Estimates from a network trained on simulations for materials that may not exist:

| Crystal | Space group | Method | Maximum shear piezoelectric coefficient d [pC/N] |
|---|---|---|---|
| Mg2GeSiAs4 | I-4 | ML-r2SCAN+rVV10 and r2SCAN | 3.8 |
| Ag2GaBiS4 | I-4 | ML-r2SCAN | 42 |
| CuMg2CoSe4 | I-42m | ML-r2SCAN+rVV10 and r2SCAN | 7.4 |
| KSr4(BO3)3 | Ama2 | ML-r2SCAN | 4.0 |
| MnZrSiO6 | P42nm | ML-r2SCAN+U and HSE06 | 3.19 |
| CaLaAl3OS6 | R3 | ML-r2SCAN | 10.2 |
| LiMgHfNbO6 | R3 | ML-r2SCAN | 15.7 |
| GaSnAsO6 | P42nm | ML-r2SCAN+U and HSE06 | 0.78 |